{"compound": "amorphous Ge₃₃Te₄₅Se₂₂ (at.%)", "method": "an ML model of a learned potential", "dens. [g/cc]": 4.92}
{"compound": "amorphous As₂₆Sb₁₀S₆₄ (at.%)", "method": "an ML model of a learned potential", "dens. [g/cc]": 3.16}
{"compound": "amorphous Sb₁₉Te₈₁ (at.%)", "method": "an ML model of a learned potential", "dens. [g/cc]": 6.07}
{"compound": "amorphous SiO₂–SrO–TiO₂ (51 mol% SiO₂, 43 mol% SrO, 6 mol% TiO₂)", "method": "an ML model of a learned potential", "dens. [g/cc]": 3.42}
{"compound": "amorphous Ge₅Si₅As₄₆S₄₄ (at.%)", "method": "an ML model of a learned potential", "dens. [g/cc]": 3.18}
{"compound": "amorphous SiO₂–Sc₂O₃–Y₂O₃ (75 mol% SiO₂, 14.4 mol% Sc₂O₃, 10.6 mol% Y₂O₃)", "method": "an ML model of a learned potential", "dens. [g/cc]": 3.06}
{"compound": "amorphous Ge34Ta13Se35Te18", "method": "an ML model of a learned potential", "dens. [g/cc]": 5.13}
{"compound": "amorphous Ga₄₄Ge₃₁Sb₁₃Te₁₂ (at.%)", "method": "an ML model of a learned potential", "dens. [g/cc]": 5.10}
{"compound": "amorphous Ge₀.₉₄La₀.₀₆O₁.₄₆N₀.₃₄", "method": "an ML model of a learned potential", "dens. [g/cc]": 3.85}
{"compound": "amorphous Si₀.₄₇Sc₀.₂₇Y₀.₂₆O₁.₂₆N₀.₃₂", "method": "an ML model of a learned potential", "dens. [g/cc]": 3.67}
{"compound": "amorphous Si₉As₄₃Se₂₃S₂₅ (at.%)", "method": "an ML model of a learned potential", "dens. [g/cc]": 3.43}
{"compound": "amorphous Al69La18Si13 oxide", "method": "an ML model of a learned potential", "dens. [g/cc]": 3.61}
{"compound": "amorphous SiO₂–Ta₂O₅–Y₂O₃ (91.9 mol% SiO₂, 4.9 mol% Ta₂O₅, 3.2 mol% Y₂O₃)", "method": "an ML model of a learned potential", "dens. [g/cc]": 2.78}
{"compound": "amorphous MgO–Al₂O₃–Ta₂O₅ (71.8 mol% MgO, 24.4 mol% Al₂O₃, 3.8 mol% Ta₂O₅)", "method": "an ML model of a learned potential", "dens. [g/cc]": 3.46}
{"compound": "amorphous SiO₂–MgO–Al₂O₃ (82.1 mol% SiO₂, 12.6 mol% MgO, 5.3 mol% Al₂O₃)", "method": "an ML model of a learned potential", "dens. [g/cc]": 2.29}
{"compound": "amorphous Si₀.₆₈Al₀.₂₃Sc₀.₀₉O₁.₂N₀.₄₂", "method": "an ML model of a learned potential", "dens. [g/cc]": 2.70}